ML-r2SCAN predicts that SrHAgGa (Amm2) has an optical reflectivity R at 650 nm of 49 %.
ML-r2SCAN predicts that MgIrIn2 (I4/mmm) has an optical reflectivity R at 650 nm of 55 %.
ML-r2SCAN predicts that ZrTa4Fe5 (P4/mmm) has an optical reflectivity R at 650 nm of 54 %.
ML-r2SCAN gives Ba3ZnCrB4C (Pm-3m) an optical reflectivity R at 650 nm of 40 %.
ML-r2SCAN gives Sm3Sc3Mn6GePt4 (P3m1) an optical reflectivity R at 650 nm of 51 %.
ML-r2SCAN gives CaSc2In2 (P4/mbm) an optical reflectivity R at 650 nm of 57 %.
ML-r2SCAN predicts that ScGa (P4/nmm) has an optical reflectivity R at 650 nm of 53 %.
ML-r2SCAN predicts that ScNiPt5 (P4/mmm) has an optical reflectivity R at 650 nm of 59 %.
ML-r2SCAN gives Mo4P3Te2 (R3m) an optical reflectivity R at 650 nm of 46 %.
ML-r2SCAN predicts that NdMg6Sc2Ga18 (P-1) has an optical reflectivity R at 650 nm of 70 %.
ML-r2SCAN gives HfTaSi (Pnma) an optical reflectivity R at 650 nm of 52 %.
ML-r2SCAN gives Mg3Ni2Cu (P4/mmm) an optical reflectivity R at 650 nm of 63 %.
ML-r2SCAN predicts that AcIr3Sn8 (P2/m) has an optical reflectivity R at 650 nm of 48 %.
ML-r2SCAN gives Ra2Zn2BAu8 (C2/m) an optical reflectivity R at 650 nm of 61 %.
ML-r2SCAN gives Cu2Au2Sn (C2/m) an optical reflectivity R at 650 nm of 70 %.
ML-r2SCAN predicts that NbAu14Ge (P2/m) has an optical reflectivity R at 650 nm of 69 %.